# Predictions of a model fitted to DFT (not first-principles results)

compound  space group  case  functional  result
Nb7GdO19  P321  -  ML-DFT-r2SCAN  predicted E_gap 2.99 eV
MgFe6Ge2Si4  P6/mmm  -  ML-DFT-PBEsol  predicted E_gap 0.00 eV
Pb2Pt4Ti3Gd4O22  Fd-3m  -  ML-DFT-PBEsol  optical permittivity ε_opt 8.4
Ga3AlSb4  I-42m  Al and Ga on each other's sites, charge: 0  ML-DFT-r2SCAN  formation energy of a pair of neighbouring anti-site defects 0.01 eV
Ni(001) on top of BeAl2O4(101)  -  -  ML-r2SCAN+rVV10 with HSE06 band edges  n-SBH 4.55 eV
PdTl2CaSe4O13  P21  -  ML-r2SCAN and HSE06  total (electronic + ionic) dielectric constant 9.5
ThCe3K4S8  R-3m  -  ML-r2SCAN+rVV10  plasma energy 1.13 eV
MnMg5Se6  C2/m  -  ML-DFT-r2SCAN  formation energy from the elements -1.38 eV/atom